ML estimates for known or invented materials.

formula  symmetry  theory  heat of formation [eV/atom]
BaIrF6  R-3  ML-r²SCAN  -2.72